ML-r2SCAN with HSE06 band edges gives interstitial Ho in Dy2HoV3O12 (C2/c) (remark: further charges may be stable; 4f levels left out) a transition level above valence band (0/-1) of 4.3 eV.
ML-r2SCAN with HSE06's shift gives amorphous Hf48B37Ta15 oxide (remark: a learned potential made the glass; this method failed a lab check) an estimated Tauc gap of 5.2 eV.